Estimates, from a fitted model

For each compound: ML-estimated Debye temperature [kelvin]; ML-estimated highest phonon frequency [cm⁻¹]; ML-estimated volume modulus [GPa]
SrPt2Pb 171 170 79
Hf4MgCd 252 230 95
Tl2Zn3Ga6Si3Se19 222 450 38.3
CBr3 126 920 8.5
Cr5Sb1.09B1.91 521 640 168
In2PdTe4 162 200 27.1
Cs2Ni2H7C11O18 306 2800 24.7
EuNiGa3.7Co0.3Si2 330 390 89
ZrTaNb 195 230 139
HfPAu 260 340 151
Y3Mg2TaAs6P2 307 370 80
Tl4PbSi3 129 260 40.4
YbCu1.94Al10.06 424 360 88
LuV6Ge6 505 350 156
Zn3As2O2 (C2/m) 289 520 69
Sr0.01Ba0.99Tm2Se4 225 210 57